Estimates for ideal, clean interfaces

Within ML-estimated r2SCAN+rVV10, SrNbO3(101) deposited on Co2MnSn(100) is found to have an ideal work of separation (W_sep) of 3.51 J/m².

NbAs2(20-1) deposited on SrNiF6(10-10) was studied in ML-estimated r2SCAN+rVV10 (remark: this method failed a lab check: work of separation), where its ideal work of separation (W_sep) equals 1.46 J/m².

Within ML-estimated r2SCAN+rVV10, R-3m PdCoO2(01-12) on I4/mmm ZrH2(101) is found to have an ideal work of separation (W_sep) of 2.67 J/m².

ScSi(010) deposited on YCu5(10-10) was studied in ML-estimated r2SCAN+rVV10, where its ideal work of separation (W_sep) equals 2.48 J/m².

Within ML-estimated r2SCAN+rVV10, Nb(110) deposited on CaTi2O4(010) is found to have an ideal work of separation (W_sep) of 2.8 J/m².

Within ML-estimated r2SCAN+rVV10, NbAu2(10-11) deposited on Zr2Si(001) is found to have an ideal work of separation (W_sep) of 3.72 J/m².

LuIr2(111) deposited on Ti2GaN(0001) was studied in ML-estimated r2SCAN+rVV10, where its ideal work of separation (W_sep) equals 5.88 J/m².

Within ML-estimated r2SCAN+rVV10, PdGa(100) deposited on TlCl(110) (remark: this method failed a lab check: work of separation) is found to have an ideal work of separation (W_sep) of 0.64 J/m².

WN(10-10) deposited on MnF2(101) was studied in ML-estimated r2SCAN+rVV10 (remark: this method failed a lab check: work of separation), where its ideal work of separation (W_sep) equals 1.04 J/m².

a Ca(111) coating on SrSnO3(001) (orthorhombic perovskite type) was studied in ML-estimated r2SCAN+rVV10 (remark: this method failed a lab check: a work of adhesion's change between two substrates), where its separation work equals 3.34 J/m².

Pnnm PtGe2(110) on Pm-3m TbZn(100) was studied in ML-estimated r2SCAN+rVV10, where its ideal work of separation (W_sep) equals 2.93 J/m².

Within ML-estimated r2SCAN+rVV10, HfSiS(001) deposited on Na2Te(111) (remark: this method failed a lab check: work of separation) is found to have an ideal work of separation (W_sep) of 0.25 J/m².

Within ML-estimated r2SCAN+rVV10, Pmmn RuB2(110) on Pnma HfSi(110) is found to have an ideal work of separation (W_sep) of 3.4 J/m².

P63/mmc SrCuAs(10-10) on Fd-3m ZnGa2O4(100) was studied in ML-estimated r2SCAN+rVV10, where its ideal work of separation (W_sep) equals 1.82 J/m².

Within ML-estimated r2SCAN+rVV10, W(110) on TaSi2(0001) (C40 structure) (remark: this method has passed no lab check, and failed one on pairs that react) is found to have a separation work of 5.1 J/m².

Ag(110) deposited on InGaO3(11-20) was studied in ML-estimated r2SCAN+rVV10 (remark: this method failed a lab check: work of separation), where its ideal work of separation (W_sep) equals 1.21 J/m².

ZrTe(11-20) deposited on ZrMo2O8(20-1) was studied in ML-estimated r2SCAN+rVV10 (remark: this method failed a lab check: work of separation), where its ideal work of separation (W_sep) equals 1.83 J/m².

Within ML-estimated r2SCAN+rVV10, Pt3Sn(111) on TiO2-ended BaTiO3(001) (cubic perovskite structure) (remark: this method failed a lab check: a work of adhesion's change between two substrates) is found to have a separation work of 1.1 J/m².

Within ML-estimated r2SCAN+rVV10, P42/mnm TaO2(100) on P6222 NbGe2(0001) is found to have an ideal work of separation (W_sep) of 1.56 J/m².

Within ML-estimated r2SCAN+rVV10, Pnnm PtO2(110) on P4/mmm K2PtCl4(001) is found to have an ideal work of separation (W_sep) of 0.39 J/m².

Mo3B2(110) deposited on Gd2O3(110) was studied in ML-estimated r2SCAN+rVV10 (remark: this method failed a lab check: work of separation), where its ideal work of separation (W_sep) equals 2.2 J/m².

ScSi(111) deposited on Ta2Te3(20-1) was studied in ML-estimated r2SCAN+rVV10, where its ideal work of separation (W_sep) equals 0.78 J/m².

Ti(0001) deposited on Ag3AsS3(11-20) was studied in ML-estimated r2SCAN+rVV10 (remark: this method failed a lab check: work of separation), where its ideal work of separation (W_sep) equals 3.12 J/m².

Within ML-estimated r2SCAN+rVV10, Fm-3m LaH2(110) on I4/mmm Ba2ZrO4(001) (remark: this method failed a lab check: work of separation) is found to have an ideal work of separation (W_sep) of 0.66 J/m².

MoP(0001) deposited on InF3(01-12) was studied in ML-estimated r2SCAN+rVV10 (remark: this method failed a lab check: work of separation), where its ideal work of separation (W_sep) equals 2.23 J/m².

R-3m PtCoO2(01-12) on Cmcm BaPdS2(110) was studied in ML-estimated r2SCAN+rVV10 (remark: this method failed a lab check: work of separation), where its ideal work of separation (W_sep) equals 1.39 J/m².

Within ML-estimated r2SCAN+rVV10, BeS(100) deposited on NaBr(100) is found to have an ideal work of separation (W_sep) of 0.46 J/m².

a Ti(0001) coating on Si-terminated Ti3SiC2(0001) (312 MAX type) was studied in ML-estimated r2SCAN+rVV10 (remark: this method has passed no lab check, and failed one on pairs that react), where its separation work equals 4.74 J/m².

Within ML-estimated r2SCAN+rVV10, Ni3N(0001) deposited on LaCuOSe(100) (remark: this method failed a lab check: work of separation) is found to have an ideal work of separation (W_sep) of 1.83 J/m².

Within ML-estimated r2SCAN+rVV10, Co2Si(100) deposited on SnTe(100) (remark: this method failed a lab check: work of separation) is found to have an ideal work of separation (W_sep) of 2.55 J/m².

Au2O3(110) deposited on CdGeAs2(110) was studied in ML-estimated r2SCAN+rVV10, where its ideal work of separation (W_sep) equals 2.88 J/m².

Within ML-estimated r2SCAN+rVV10, Y2C(0001) deposited on FeNi(001) is found to have an ideal work of separation (W_sep) of 2.99 J/m².